Neural-network predictions for known or invented materials (not calculations).

AgCNH₂S₂ (I-42d) / ML-r²SCAN / largest shear component of the piezoelectric strain tensor: 5.3 pC/N